Estimates from a network trained on simulations for known or invented materials (not calculations):

Calculations on AcCuPuO6 [#19] with ML-hybrid DFT (HSE06) yield a clamped-ion dielectric permittivity ε(∞) of 4.76.